Estimated by a model fitted to DFT

Formula, Functional, Remark, Work of separation [J/m^2]
Pm-3m MgAg(111) on P-4m2 Si3Ge(110) [diamond structure (100)], ML-predicted r2SCAN+rVV10, this method failed a lab check: work of separation, 2
cubic cobalt aluminide (110) on an AlB2-type yttrium disilicide (10-11) substrate, ML-predicted r2SCAN+rVV10, -, 2.7
hexagonal Yb3Si5(10-11) on a tetragonal dititanium nitride (110) substrate, ML-predicted r2SCAN+rVV10, -, 3.6
lithium(110) bonded to lanthanum gallate (100), ML-predicted r2SCAN+rVV10, this method failed a lab check: a work of adhesion's change between two substrates, 1.9
P4/mmm TaRu(110) on I4/mcm Ta2Ni(110), ML-predicted r2SCAN+rVV10, -, 5.5
Im-3m Ta(100) on Fm-3m InTe(100), ML-predicted r2SCAN+rVV10, -, 2.3
Fm-3m ZrB12(111) on P42/mnm CoGa3(111), ML-predicted r2SCAN+rVV10, -, 2.8
molybdenum(110) bonded to rhenium diboride (11−20), ML-predicted r2SCAN+rVV10, "this method has passed no lab check, and failed one on pairs that react", 5.6
cerium(111) bonded to lithium chloride (110), ML-predicted r2SCAN+rVV10, this method failed a lab check: a work of adhesion's change between two substrates, 0.7
B2 PrMg(100) on an orthorhombic Zr3AlN(010) substrate, ML-predicted r2SCAN+rVV10, -, 2.5
tetragonal HfSiS(001) on a cubic indium oxide (100) substrate, ML-predicted r2SCAN+rVV10, this method failed a lab check: work of separation, 1.2
rhombohedral CaGa2As2(10-14) on a trigonal AgScSe2(10-12) substrate, ML-predicted r2SCAN+rVV10, -, 1.1
hexagonal vanadium diboride (10-11) on a defect chalcopyrite zinc aluminum selenide (100) substrate, ML-predicted r2SCAN+rVV10, this method failed a lab check: work of separation, 0.7
α-SnWO4(010) on a tetragonal copper cadmium tin sulfide (103) substrate, ML-predicted r2SCAN+rVV10, -, 0.4
cubic BaNbO3(100) on a tetragonal V3B2(110) substrate, ML-predicted r2SCAN+rVV10, -, 3.2
Cu3Au-type PaIr3(100) on a cubic zinc selenide (100) substrate, ML-predicted r2SCAN+rVV10, this method failed a lab check: work of separation, 2.7
nickel(111) bonded to lanthanum phosphate (001), ML-predicted r2SCAN+rVV10, this method failed a lab check: a work of adhesion's change between two substrates, 0.9
cubic aluminum arsenide (110) on a tetragonal lanthanum copper oxysulfide (102) substrate, ML-predicted r2SCAN+rVV10, -, 1.1
Fm-3m VN(100) on I4/mmm HfH2(112), ML-predicted r2SCAN+rVV10, -, 2.4
hexagonal Hf5Si3(0001) on a hexagonal zinc sulfide (0001)B substrate, ML-predicted r2SCAN+rVV10, this method failed a lab check: work of separation, 2.5
β′-NbRu(111) on a L21 Co2MnSn(100) substrate, ML-predicted r2SCAN+rVV10, -, 4.8
orthorhombic niobium monoboride (001) on a hexagonal YCu5(11-21) substrate, ML-predicted r2SCAN+rVV10, -, 3.7
cubic germanium telluride (110) on a B1 potassium iodide (110) substrate, ML-predicted r2SCAN+rVV10, -, 0.3
Fd-3m Si(110) on R-3c PrAlO3(01-12), ML-predicted r2SCAN+rVV10, -, 1.6